Estimates, from a fitted model

# ML-estimated band-gap energy [eV]; ML-estimated bulk modulus K [GPa]; ML-estimated mean atomic volume [Å³]
Sc0.4Y0.6AgCa0.01O2 (R-3m), 3.8 124 15.13
Ag0.2Na0.8BiZrTe4, 0.39 31.9 31.2
Mg2BiAlTe5, 1.0 32.5 30.6
SrEuAg2P2, 0.9 58 22.8
Zn4GeS5.88Ni0.12Co0.005, 2.8 58 20.2
Al0.79Ga1.21O3, 5.9 208 9.65
Sn2SbS1.79Se0.21I3, 1.6 20.0 33.0
CdAg2SnS4, 1.8 51 24.2
Ce3SiAgS7, 2.3 68 22.4
Hf2N2O, 2.9 213 12.50
Gd4Zr3Se6O6, 1.6 96 18.70
Na2Ga2SiS6, 3.6 29.2 22.7
Ba0.999Eu0.001ClBr, 6.9 31.7 31.3
F (elemental fluorine), 6.1 4.01 15.15
Cu2CdMo0.3Si0.7S4, 2.2 82 19.39
NaHf2BiO6 (R3c), 3.5 135 13.17
MnBiPO6, 1.9 86 12.31
In2Bi4Se8I3Br, 1.4 26.5 30.0
Ba2DyNbS6, 1.4 68 24.7
ErRhO3 (Pnma), 1.8 202 11.19
GaSeI, 2.7 20.4 31.9
GaP0.99Bi0.01, 2.2 86 20.4
ordered In0.875Al0.125P, 1.7 71 24.7
Ge0.6Pb0.4Se, 0.8 39.1 25.7
Ca3V2(SO4)4, 2.8 50 12.81
HgP0.15As1.85O6, 3.3 126 11.66
As4Cr2O13, 3.0 86 11.96
SrGaClO2 (Cmcm), 4.6 69 17.22
Cs6Cu2O5, 1.5 27.9 25.7
CeCuSe0.05S1.95, 1.8 77 20.4
Gd0.02Pr0.98Bi2ClO4, 2.3 72 17.26
CaY2Te4, 1.6 41.9 33.5